Machine-learning estimates, not calculations

Crystal  Method  Remark  Result
P6/mmm ScB₂(112̄0)/P6₃/mmc Er(101̄0) junction  ML-r2SCAN+rVV10  -  separation work 3.8 J/m²
MgWO₄(1̄11)–Zn(0001) interface  ML-r2SCAN+rVV10  this method failed a lab check: a work of adhesion's change between two substrates  ideal work of separation (W_sep) 0.4 J/m²
P4₂/mnm IrO₂(110)/F4̄3m ZrCoBi(100) junction  ML-r2SCAN+rVV10  this method failed a lab check: work of separation  separation work 3.4 J/m²
Fe(110) on MoSi2(110) (molybdenum disilicide structure)  ML-r2SCAN+rVV10  this method has passed no lab check, and failed one on pairs that react  ideal work of separation (W_sep) 4.4 J/m²
Fm3̄m TiC(100)/R3̄m Bi₂Te₂Se(0001) junction  ML-r2SCAN+rVV10  this method failed a lab check: work of separation  separation work 0.4 J/m²
P2₁3 PtAl(100)/C2/m NbAs₂(201̄) junction  ML-r2SCAN+rVV10  -  separation work 2.1 J/m²
P6₃/mmc Er(101̄0)/C2/m NbSb₂(201̄) junction  ML-r2SCAN+rVV10  -  separation work 2.6 J/m²
P2₁3 CoSi(100)/Pm3̄m Ca₃SnO(100) junction  ML-r2SCAN+rVV10  this method failed a lab check: work of separation  separation work 1.3 J/m²
P3̄m1 Ti₂O(011̄1)/Pm3̄m YbIn(111) junction  ML-r2SCAN+rVV10  -  separation work 2.1 J/m²
MoN(101̄1)–K(110) interface  ML-r2SCAN+rVV10  this method has passed no lab check, and failed one on pairs that react  ideal work of separation (W_sep) 1.1 J/m²
Pm3̄m ScAl₃(110)/I4̄2d CuInS₂(110) junction  ML-r2SCAN+rVV10  this method failed a lab check: work of separation  separation work 1.9 J/m²
Pm-3m TbMg(110) on Pm-3m BaZrO3(110)  ML-r2SCAN+rVV10  this method failed a lab check: work of separation  separation work 1.6 J/m²